{"formula": "In2ScBiS6", "sg": "#11", "xc": "ML-r2SCAN and r2SCAN+rVV10", "total (electronic + ionic) dielectric constant": 22.0}
{"formula": "KTaO3", "sg": "R3c", "xc": "ML-DFT (r2SCAN)", "total (electronic + ionic) dielectric constant": 49.5}
{"formula": "Ga2La4AsN5", "sg": "#15", "xc": "ML-r2SCAN+rVV10 and HSE06", "total (electronic + ionic) dielectric constant": 31.0}
{"formula": "In24Sc7LaS48", "sg": "#146", "xc": "ML-r2SCANh", "total (electronic + ionic) dielectric constant": 18.8}
{"formula": "MnC6N2H4Br2", "sg": "#4", "xc": "ML-r2SCAN+rVV10 and HSE06", "total (electronic + ionic) dielectric constant": 4.57}
{"formula": "Cr2SeO6", "sg": "#140", "xc": "ML-r2SCAN+U and HSE06", "total (electronic + ionic) dielectric constant": 10.3}
{"formula": "AgAlSc4Se8", "sg": "F-43m", "xc": "ML-r2SCAN and HSE06", "total (electronic + ionic) dielectric constant": 13.3}
{"formula": "TaMnBa2O6", "sg": "#15", "xc": "ML-r2SCAN+U and HSE06", "total (electronic + ionic) dielectric constant": 28.1}
{"formula": "HfMnBi2S6", "sg": "#14", "xc": "ML-DFT (r2SCAN)", "total (electronic + ionic) dielectric constant": 52.3}
{"formula": "Mg2Mn2SSe3", "sg": "#1", "xc": "ML-HSEsol", "total (electronic + ionic) dielectric constant": 7.2}
{"formula": "NbPtYO6", "sg": "#163", "xc": "ML-DFT (r2SCAN)", "total (electronic + ionic) dielectric constant": 20.4}
{"formula": "MoSr3O6", "sg": "#12", "xc": "ML-DFT (r2SCAN)", "total (electronic + ionic) dielectric constant": 27.2}
{"formula": "UAcBa2O6", "sg": "#14", "xc": "ML-r2SCAN+U and HSE06", "total (electronic + ionic) dielectric constant": 22.4}
{"formula": "C30H36Br2N2O4", "sg": "#2", "xc": "ML-r2SCAN+rVV10 and HSE06", "total (electronic + ionic) dielectric constant": 3.76}
{"formula": "Na2AlO4B", "sg": "#14", "xc": "ML-DFT (r2SCAN)", "total (electronic + ionic) dielectric constant": 5.59}
{"formula": "Ca2Ge7O16", "sg": "P-4b2", "xc": "ML-hybrid DFT (HSE06)", "total (electronic + ionic) dielectric constant": 9.6}
{"formula": "InBeLa3S7", "sg": "#173", "xc": "ML-r2SCAN and r2SCAN+rVV10", "total (electronic + ionic) dielectric constant": 17.4}
{"formula": "TiNa2O3", "sg": "#182", "xc": "ML-hybrid DFT (HSE06)", "total (electronic + ionic) dielectric constant": 15.7}
{"formula": "In4ZnBe3Na4Te12", "sg": "#119", "xc": "ML-r2SCAN and r2SCAN+rVV10", "total (electronic + ionic) dielectric constant": 11.2}
{"formula": "NdCsSe2", "sg": "#166", "xc": "ML-r2SCAN and r2SCAN+rVV10", "total (electronic + ionic) dielectric constant": 12.3}
{"formula": "TiSr3GeO7", "sg": "#107", "xc": "ML-B3LYP", "total (electronic + ionic) dielectric constant": 39.1}
{"formula": "HfPdBaSe3", "sg": "#63", "xc": "ML-r2SCAN and r2SCAN+rVV10", "total (electronic + ionic) dielectric constant": 32.7}
{"formula": "CoHfF6", "sg": "R-3", "xc": "ML-r2SCAN+U and HSE06", "total (electronic + ionic) dielectric constant": 5.68}
{"formula": "CoBaSbO5", "sg": "#15", "xc": "ML-r2SCAN+U and HSE06", "total (electronic + ionic) dielectric constant": 14.9}